Learned estimates of DFT results for known or invented materials (not calculations).

Within ML-r2SCAN+rVV10, melt-quenched amorphous Y0.74Si0.26O0.96N0.45 (remark: a learned potential made the glass) is found to have a density of 4.68 g/cc.